Predictions of a model fitted to DFT for materials that may not exist

| Formula | Symmetry | System | Functional | Remark | Result |
|---|---|---|---|---|---|
| La2O2(O2) | C2/m | substitutional N on the O site | ML-DFT-HSE06 | further charges may be stable | (0/1-) level relative to the valence band maximum 2.73 eV |
| film of a-B0.9Nb0.1O1.6 on GaP | - | - | ML-r²SCAN with hybrid band edges | a learned potential made the glass; this method failed a lab check | conduction band offset (B0.9Nb0.1O1.6 minus GaP) 1.92 eV |
| amorphous Sn0.6Zn0.21In0.19O1.695 | - | - | ML-r²SCAN+rVV10 | a learned potential made the glass | formation energy per atom -1.73 eV atom⁻¹ |
| Li3CuH4 | Pmn2_1 | - | ML-DFT-r2SCAN | - | formation energy per atom -0.32 eV atom⁻¹ |
| Be3AlV2O8 | P2_1/m | - | ML-DFT-HSE06 | without LO-TO splitting | top zone-centre optical mode 945 cm-1 |
| RbLiGd2S4O16 | P63/mmc | - | ML-DFT-r2SCAN | - | estimated bandgap energy 4.45 eV |
| Cu3TaSe4(110)/SbI3(01-12) stack | - | - | ML-r²SCAN+rVV10 with HSE06 band edges | - | valence band offset ΔE_v (positive if lower in SbI3) 0.93 eV |
| Ir3O | R32 | (01-12) surface | ML-DFT-r2SCAN | - | meta-GGA (r2SCAN) adsorption energy for *H -0.82 eV |
| 3C-SiC(001) with a Zr2Si overlayer | - | - | ML-r²SCAN with HSE06 band edges | this method failed a lab check | n-type Schottky barrier height 0.46 eV |
| LiBaAgSiS4 (001) | I-4 | - | ML-DFT-r2SCAN | - | specific surface energy 0.49 J m⁻² |
| Ta3Zn5Pt10Rh2 | Pmmn | - | ML-DFT-r2SCAN | - | estimated bandgap energy 0.00 eV |
| K5InS4 | Pbca | temperature: 300 | ML-r²SCAN+rVV10 | - | r2SCAN-BTE orientationally averaged lattice thermal conductivity at 300 K in the isotopically pure limit 0.56 W/(m·K) |
| Os3P (101) | Pnma | - | an ML model of the study of adsorption in HSE06 (starting from r²SCAN's structures) | - | E_ads(O) from HSE06 -0.16 eV |
| Na2Se | Fm-3m | - | ML-DFT-r2SCAN | - | formation energy per atom -1.28 eV atom⁻¹ |
| Mg2AlGaCuTe5 | I-4 | - | ML-optB86b-vdW | - | estimated bandgap energy 0.00 eV |
| Nb3Ga on InGaP2(110) | - | - | ML-r²SCAN with HSE06 band edges | this method failed a lab check | n-type Schottky barrier height 0.77 eV |